# Surrogate-model predictions (not first-principles results)

Calculations on Rb2CaCeTe4 (space group P2/m) with ML-DFT-HSE06 yield a predicted Eg of 1.20 eV.

With ML-DFT-HSE06, we obtain for Li2CaO2 (space group P42/nmc) a predicted Eg of 5.91 eV.

With ML-DFT-HSE06, we obtain for the holmium aluminum sulfide Ho3AlS6 (space group Cmc2_1, no. 36) (remark: 4f levels left out) a predicted Eg of 3.17 eV.

Calculations on the cesium copper bismuth phosphide Cs4Cu2BiP (space group Amm2, no. 38) with ML-DFT-HSE06 yield a predicted Eg of 1.53 eV.

With ML-DFT-HSE06, we obtain for Sr3O2(OH)2·H2O (space group P42/nmc) a predicted Eg of 5.27 eV.

Calculations on the strontium copper yttrium oxide SrCu2Y6O12 (space group P-6, no. 174) with ML-DD-RSH-CAM with spin-orbit coupling yield a predicted Eg of 4.45 eV.

Calculations on KCe(CO3)2 (space group C2/c) with ML-DFT-HSE06 yield a predicted Eg of 4.53 eV.

With ML-DFT-HSE06, we obtain for C4H8N2MgO6 (space group P2_1/c, no. 14) a predicted Eg of 6.06 eV.

Calculations on the europium iron phosphide Eu3Fe2P4 (space group I4_1/amd, no. 141) with ML-DFT-HSE06 yield a predicted Eg of 0.00 eV.

Calculations on HfVGa3FeOs2 (space group C2/m) with ML-DFT-HSE06 yield a predicted Eg of 0.00 eV.

With ML-DFT-HSE06, we obtain for Rh2In3Sb (space group Fmm2) a predicted Eg of 0.00 eV.

With ML-DFT-HSE06, we obtain for TlAg2AsSe3 (space group P213) a predicted Eg of 1.72 eV.

With ML-DD-RSH-CAM with spin-orbit coupling, we obtain for the zinc strontium oxide ZnSr2O3 (space group Imm2, no. 44) a predicted Eg of 4.86 eV.

Calculations on SrCuSn2O6 (space group I4/m) with ML-DFT-HSE06 yield a predicted Eg of 3.36 eV.

Calculations on Hf2(PO4)2(SO4) (space group Cc) with ML-DFT-HSE06 yield a predicted Eg of 7.00 eV.

Calculations on N3SIBr3Cl3 (space group P3m1) with ML-DFT-HSE06 yield a predicted Eg of 2.17 eV.